Estimates, from a fitted model

# ML-estimated Young's modulus E [gigapascals]; ML-estimated melting temperature T_m [kelvins]; ML-estimated hardness [GPa]
GdZn0.7Si1.3: 151, 1700, 5.1
NbMo3RhC5: 411, 2300, 16.8
TiTa4C5: 524, 3800, 27.2
InNdO0.4Sn0.6: 73, 1400, 2.51
Ti4.968Si2.822P0.05Ga0.16: 235, 2300, 13.0
Ti3Si0.6Ge0.4C2: 321, 2500, 3.59
Ir0.6Mo0.4: 477, 2500, 8.2
AlSiRu2: 331, 2200, 9.7
Ta0.2Cr0.8N0.97: 421, 2200, 20.0
Zr0.3Ti0.7B2: 554, 3400, 25.4
Zr3Si0.73Ge0.27C2: 285, 2700, 5.6
Eu0.6Sr0.4: 17.7, 1000, 0.379
W0.54Mo0.46C: 615, 3100, 23.0
Ba3Zr2Se7: 65, 1700, 2.17
TbNi2Pd: 147, 1500, 4.98
LaAl0.24Si1.76: 114, 1700, 5.8
Nb2Al0.7Bi0.3N [P6_3/mmc]: 236, 1900, 4.70
Ti2Fe4Pb: 159, 1500, 6.9
Hf1.5Ni2Sn1.5: 189, 1700, 7.9
Ta0.8464Cu0.0736As [I41md]: 221, 1900, 7.0
Sc0.55Gd1.45Si2O7: 164, 1900, 9.1
La0.3Ho2.7NbO7: 194, 2300, 8.7
NdGd2TaO7: 195, 2400, 8.1
Zr4BiHN4 [P-43m]: 183, 1900, 9.6